Estimates, from a fitted model

# ML-estimated temperature of fusion [K]; ML-estimated shear modulus [GPa]
Ca₂NiGe₂O₇: 1693 26.3
P6₃/mmc Pd₂La: 1594 33.8
Pnma Lu₃Co: 1209 24.6
Fm3̄m LiAsO₂: 819 21.9
CrS₃: 1117 37.3
Tl₂Cr₃Se₂: 1059 18.4
Cs₃Bi₂F₉: 911 11.7
Cl₉PSe: 310 4.99
K₃MnI₅: 710 5.8
ScSi6: 1178 61
AlCoS₃: 1294 40.3
GeZn₂: 789 36.2
Au₂Be: 1333 36.3
Fe₅P₃: 1475 91
KNdTl₂SF₁₀: 672 10.8
Rb₃RhCl₆: 835 7.9